silicon disulfide (SiS2) (space group I-43m), (110) facet; ML-DFT-r2SCAN; ionization potential 6.58 eV
Er2Pt/InAlAs2 (110) stack; ML-DFT-r2SCAN; interface energy -0.73 J m⁻²
Na4Hf3SiO10 (space group P-6); ML-DFT-r2SCAN; predicted energy band gap 4.15 eV
K2Sr3O4 (space group C2/c); ML-DFT-r2SCAN; average electron effective mass 0.43 m_e